Values estimated by a neural network

When amorphous Sb74Na26 oxide is calculated with ML-r2SCAN+rVV10 (remark: a learned potential made the glass), the formation energy E_f is -1.62 eV atom⁻¹.
When amorphous Ni79B21 is calculated with ML-r²SCAN (remark: a learned potential made the glass), the formation energy E_f is -0.06 eV atom⁻¹.
When amorphous Mo0.81Si0.19 (2.143 g/cc) is calculated with ML-r2SCAN+rVV10 (remark: a learned potential made the glass), the formation energy E_f is 0.19 eV atom⁻¹.
We ran ML-r2SCAN+rVV10 on amorphous lanthanum strontium oxynitride (La0.54Sr0.46O1.123N0.098) (remark: a learned potential made the glass) and found that its formation energy E_f is -3.11 eV atom⁻¹.
We ran ML-r2SCAN+rVV10 on amorphous Zr45Bi44Hf11 oxide (remark: a learned potential made the glass) and found that its formation energy E_f is -2.72 eV atom⁻¹.
We ran ML-r2SCAN+rVV10 on amorphous Si79Te21 oxide (remark: a learned potential made the glass) and found that its formation energy E_f is -2.56 eV atom⁻¹.
We ran ML-r2SCAN+rVV10 on amorphous As0.68La0.18Ge0.14 (remark: a learned potential made the glass) and found that its formation energy E_f is -0.48 eV atom⁻¹.
We ran ML-r2SCAN+rVV10 on amorphous Ge0.48Si0.46Al0.06O1.97 (remark: a learned potential made the glass) and found that its formation energy E_f is -2.36 eV atom⁻¹.
When amorphous Hf0.54La0.39Si0.07O1.81 is calculated with ML-r2SCAN+rVV10 (remark: a learned potential made the glass), the formation energy E_f is -3.72 eV atom⁻¹.
We ran ML-r2SCAN+rVV10 on amorphous Ti0.63P0.37O2.19 (remark: a learned potential made the glass) and found that its formation energy E_f is -2.96 eV atom⁻¹.
We ran ML-r2SCAN+rVV10 on amorphous S0.6Sb0.16Se0.15Ge0.09 (remark: a learned potential made the glass) and found that its formation energy E_f is -0.10 eV atom⁻¹.
We ran ML-r2SCAN+rVV10 on amorphous Te65Zr19Si16 oxide (remark: a learned potential made the glass) and found that its formation energy E_f is -1.85 eV atom⁻¹.
We ran ML-r2SCAN+rVV10 on amorphous SiBH (atomic ratio Si:B:H = 43:34:23, 2.425 g/cc) (remark: a learned potential made the glass) and found that its formation energy E_f is 0.24 eV atom⁻¹.
When amorphous Ag0.65As0.15Si0.11Se0.09 is calculated with ML-r2SCAN+rVV10 (remark: a learned potential made the glass), the formation energy E_f is 0.11 eV atom⁻¹.
We ran ML-r2SCAN+rVV10 on amorphous Si0.73C0.22Hf0.05 (2.650 g/cc) (remark: a learned potential made the glass) and found that its formation energy E_f is 0.17 eV atom⁻¹.
When amorphous Sr47Sb37Si16 oxide is calculated with ML-r2SCAN+rVV10 (remark: a learned potential made the glass), the formation energy E_f is -2.56 eV atom⁻¹.
We ran ML-r2SCAN+rVV10 on amorphous Sn0.35Ga0.27Zn0.22In0.16O1.56 (remark: a learned potential made the glass) and found that its formation energy E_f is -1.79 eV atom⁻¹.
We ran ML-r2SCAN+rVV10 on amorphous BCH (atomic ratio B:C:H = 60:21:19, 2.095 g/cc) (remark: a learned potential made the glass) and found that its formation energy E_f is 0.22 eV atom⁻¹.
We ran ML-r2SCAN+rVV10 on amorphous Zr0.63C0.3O0.07 (2.505 g/cc) (remark: a learned potential made the glass) and found that its formation energy E_f is -0.65 eV atom⁻¹.
We ran ML-r2SCAN+rVV10 on amorphous Hf0.45Al0.3Ti0.25O1.85 (remark: a learned potential made the glass) and found that its formation energy E_f is -3.49 eV atom⁻¹.
When amorphous Si0.44Na0.29Zr0.21Ti0.06O1.57 is calculated with ML-r2SCAN+rVV10 (remark: a learned potential made the glass), the formation energy E_f is -3.02 eV atom⁻¹.
When amorphous Ni0.79P0.21 is calculated with ML-r²SCAN (remark: a learned potential made the glass), the formation energy E_f is -0.28 eV atom⁻¹.
When amorphous In37Zn31Mg16Si16 oxide is calculated with ML-r2SCAN+rVV10 (remark: a learned potential made the glass), the formation energy E_f is -2.12 eV atom⁻¹.
When amorphous Al0.71B0.15La0.14Ox is calculated with ML-r2SCAN+rVV10 (remark: a learned potential made the glass), the formation energy E_f is -3.23 eV atom⁻¹.